ML-r²SCAN predicts that Sc5Co4Pt [P4/mmm] has a highest plasma frequency of 4.45 eV. ML-r2SCAN+rVV10 gives SnAs₃ [#63] an interband ε2 (0.75 eV) of 24.8. ML-HSE06 gives CoN₇H₁₈SeMnBr₂ [#12] an estimated least direct gap of 4.03 eV. ML-r²SCAN predicts that RbCIO₆ [#149] has a largest thickness coupling k2 of 0.06 %. ML-r2SCAN+rVV10 and r2SCAN predicts that Rb₂GeAs₂ [#127] has a mean longitudinal polar phonon of 17.2 meV. ML-r2SCAN+rVV10 gives AcHI₂ [#160] a hole mass (in the ab plane) of 1.90 m_e. ML-r²SCAN predicts that Ni₁₂Co₁₂Fe₃NbHf₄ [#146] has a sunlight absorbed by an opaque piece of 37.7 %. ML-r2SCAN+rVV10 predicts that Ag₃Zn₆O₂F₁₈ [#19] has a permittivity at 633 nm (ε1) of 3.0. ML-r²SCAN predicts that Ga₈Ba₃ [#71] has an interband ε2 (3 eV) of 15.4. ML-r²SCAN gives Ce4Rh12Ir [Im-3m] a wavelength (dip in reflectance) of 493 nm. ML-r2SCAN+U gives Cr₂Nb₅K₃O₁₄ [#166] a spin polarisation of current of -76 %. ML-r²SCAN predicts that ScSi9Bi2 [P4/mmm] has a width of hyperbolic range of 0.000 eV.